At the ML-DFT-HSE06 level, BiZr2 (C2/m) shows a predicted band gap Eg of 0.00 eV.